{"compound": "(010) Sc₇In₃C₂ surface", "space_group": "Cmmm", "method": "ML-RPBE", "RPBE adsorption energy of N [eV]": -1.25}
{"compound": "(110) NiSnAs₂ surface", "space_group": "I4̄2d", "method": "ML-RPBE", "RPBE adsorption energy of C [eV]": 3.63}
{"compound": "(101) SrIn surface", "space_group": "Pmna", "method": "ML-RPBE", "DFT-RPBE OH adsorption energy [eV]": -1.78}
{"compound": "(110) Mn₂IrO₆ surface", "space_group": "P4₂/mnm", "method": "an ML model of the study of adsorption in HSE06 (starting from r²SCAN's structures)", "H adsorption energy (HSE06) [eV]": -2.28}
{"compound": "(111) LaScGa₂ surface", "space_group": "P4/mmm", "method": "ML-r2SCAN", "CH₃ adsorption energy using the regularized-restored SCAN (r²SCAN) functional [eV]": 0.12}
{"compound": "(132) Hf₂Mn₂₄Al₆Zn₃In surface", "space_group": "Imm2", "method": "ML-r2SCAN", "meta-GGA (r2SCAN) adsorption energy for *O [eV]": -2.24}
{"compound": "(203̄) RhTiTe₄ surface", "space_group": "C2/m", "method": "ML-RPBE", "RPBE adsorption energy of O [eV]": 0.86}
{"compound": "Ca4Sc14Ti6O35", "space_group": "P21/c", "system": "(10-1) surface", "method": "ML-RPBE", "RPBE adsorption energy of H [eV]": -0.42}
{"compound": "GeSb2Te4", "space_group": "R-3m", "system": "(0001) surface", "method": "ML-BEEF-vdW, on RPBE's structures", "BEEF-vdW-computed energy of adsorption for CO [eV]": 0.00}
{"compound": "(100) CoRuN₂ surface", "space_group": "I4̄2d", "method": "an ML model of the study of adsorption in HSE06+D4 (starting from r²SCAN's structures)", "E_ads(N) from HSE06+D4 [eV]": 0.44}
{"compound": "(0001) Cs₂Pd₉Pt₄Rh₂Te₃₀ surface", "space_group": "P3̄1m", "method": "ML-RPBE", "RPBE adsorption energy of Cl [eV]": -0.23}
{"compound": "(101̄0) Ba₃AsP₂ surface", "space_group": "P6̄2m", "method": "an ML model of the study of adsorption in HSE06 (starting from r²SCAN+rVV10's structures)", "S adsorption energy (HSE06) [eV]": -1.55}
{"compound": "Cs30Pa4O25", "space_group": "P3221", "system": "(20-21) surface", "method": "ML-RPBE", "RPBE adsorption energy of N [eV]": 1.24}
{"compound": "LaAuSbS", "space_group": "R-3m", "system": "(01-18) surface", "method": "an ML model of the study of adsorption in HSE06 (starting from r²SCAN's structures)", "H adsorption energy (HSE06) [eV]": 0.02}
{"compound": "(105) Mg₃Rh₄Sn₇ surface", "space_group": "Immm", "method": "ML-r2SCAN", "NH₃ adsorption energy using the regularized-restored SCAN (r²SCAN) functional [eV]": -1.02}
{"compound": "(011̄8) LiPrSe₂ surface", "space_group": "R3̄m", "method": "ML-r2SCAN", "NH₃ adsorption energy using the regularized-restored SCAN (r²SCAN) functional [eV]": -0.84}
{"compound": "(112̄3) Sr₂GeIr₃ surface", "space_group": "R3̄m", "method": "ML-RPBE", "RPBE adsorption energy of S [eV]": -2.64}
{"compound": "(110) CaMgNi₄ surface", "space_group": "Fm3̄m", "method": "ML-RPBE", "RPBE adsorption energy of N [eV]": -0.86}
{"compound": "(211) ordered W₀.₅Mo₀.₅Te₂ surface", "space_group": "Pmma", "method": "ML-RPBE", "RPBE adsorption energy of S [eV]": -0.28}
{"compound": "(110) AgCoZnGeTe₄ surface", "space_group": "I4̄", "method": "ML-RPBE", "DFT-RPBE CO adsorption energy [eV]": -0.64}
{"compound": "(001) Ca₃Ga₂Ni₃Pt₁₉ surface", "space_group": "C2/m", "method": "ML-RPBE", "RPBE adsorption energy of H [eV]": -0.49}
{"compound": "(101) Cu₄TeSe₂S surface", "space_group": "I4̄", "method": "ML-BEEF-vdW, on RPBE's structures", "adsorption energy ΔE_O calculated with the BEEF-vdW functional [eV]": 1.47}
{"compound": "(112) MnSi surface", "space_group": "Immm", "method": "an ML model of the study of adsorption in HSE06 (starting from r²SCAN's structures)", "H₂O adsorption energy (HSE06) [eV]": -0.59}
{"compound": "Ag2CdSnTe4", "space_group": "I-42m", "system": "(110) surface", "method": "an ML model of the study of adsorption in HSE06+D4 (starting from r²SCAN's structures)", "E_ads(H) from HSE06+D4 [eV]": 0.40}